Compound  Theory  Remark  Formation energy [eV/atom]
Ge0.24Te0.2Se0.56 glass  ML-r2SCAN+rVV10  a learned potential made the glass  -0.1
SiAlBOxNy glass (Si:Al:B = 59:24:17, O:N = 55:45)  ML-r2SCAN+rVV10  a learned potential made the glass  -2.0
Ba0.55Si0.07P0.2S0.18 glass  ML-r2SCAN+rVV10  a learned potential made the glass  -1.3
In0.82Ge0.18O1.59 glass  ML-r2SCAN+rVV10  a learned potential made the glass  -1.8
Ti0.85Pb0.11Si0.04O1.89 glass  ML-r2SCAN+rVV10  a learned potential made the glass  -3.1
non-crystalline Sc0.49Hf0.18Si0.33  ML-r2SCAN  a learned potential made the glass  -0.5
Zr0.41Y0.27La0.21Nb0.11O1.815 glass  ML-r2SCAN+rVV10  a learned potential made the glass  -3.7
Y0.45C0.21H0.34 glass (ρ = 1.985 g/cm³)  ML-r2SCAN+rVV10  a learned potential made the glass  -0.5
HfCaAlOxNy glass (Hf:Ca:Al = 40:37:23, O:N = 69:31)  ML-r2SCAN+rVV10  a learned potential made the glass  -2.8
In0.54Sn0.34Si0.07W0.05O1.78 glass  ML-r2SCAN+rVV10  a learned potential made the glass  -1.9
amorphous Si36Ge47Al17  ML-r2SCAN+rVV10  a learned potential made the glass  0.1
SiCaOxNy glass (Si:Ca = 67:33, O:N = 64:36)  ML-r2SCAN+rVV10  a learned potential made the glass  -2.4
amorphous Al43B31Si18Ba8 oxynitride with 46% N  ML-r2SCAN+rVV10  a learned potential made the glass  -2.1
amorphous S37Ge29As29Te5  ML-r2SCAN+rVV10  a learned potential made the glass  -0.1
amorphous Ti71Li13N10W6  ML-r2SCAN  a learned potential made the glass  -0.2
TiZrOxNy glass (Ti:Zr = 52:48, O:N = 90:10)  ML-r2SCAN+rVV10  a learned potential made the glass  -3.3